Properties predicted by machine learning for known or invented materials (not first-principles results).

Calculations on amorphous Si41N30P29 oxide with ML-r²SCAN (remark: a learned potential made the glass) yield a static dielectric constant of 5.38.

With ML-r²SCAN, we obtain for non-crystalline Al24.3Si10.8Hf2.2O62.6 (remark: a learned potential made the glass) a static dielectric constant of 7.5.

With ML-r²SCAN, we obtain for non-crystalline NbBCH (atomic ratio Nb:B:C:H = 24:35:24:17, 2.419 g/cc) (remark: a learned potential made the glass) a static dielectric constant of 15.8.

Calculations on amorphous La47Hf39Ta14 oxide with ML-r²SCAN (remark: a learned potential made the glass) yield a static dielectric constant of 22.0.